# Surrogate-model predictions (not first-principles results)

Calculations on Cu2BeSnS4 (I-4) (temperature: 300) with ML-r2SCAN+rVV10 yield an isotopically pure average lattice thermal conductivity at 300 K (r2SCAN, BTE) of 7.4 W m-1 K-1.
With ML-r2SCAN+rVV10, we obtain for monoclinic Mg₃SbP (No. 12) (temperature: 300) an isotopically pure average lattice thermal conductivity at 300 K (r2SCAN, BTE) of 1.47 W m-1 K-1.